Estimated by a model fitted to DFT

Formula & Symmetry & System & Theory & Remark & Thermodynamic charge transition level (-1/-2) from the valence band [eV] \\
\hline
monoclinic HfO2 & P21/c & W on Hf's site next to interstitial Be & estimated HSE06 & shallow levels aren't counted & 5.23 \\